Rough figures, taken from calculations and perturbed at random

Hf0.5Zr0.5O2 in hafnia's polar orthorhombic form, with Hf and Zr in alternate (001) planes, Al_Zr-Sr_Hf pair | approximate HSE06 (remark: the host may rearrange around Al_Zr–Sr_Hf(-1)) | position of the -1/-3 level above the VBM 2.4 eV
monoclinic HfO2, Mg in place of one Hf atom | approximate HSE06 (remark: the host may rearrange around Mg_Hf(+2); the host may rearrange around Mg_Hf(+1)) | location of ε(+2/+1) above the valence band edge 0.58 eV
alpha-Al2O3, complex of one Ge atom in place of a host Al atom and interstitial H at nearest-neighbour separation | approximate HSE06 | transition level above valence band (0/-1) 6.14 eV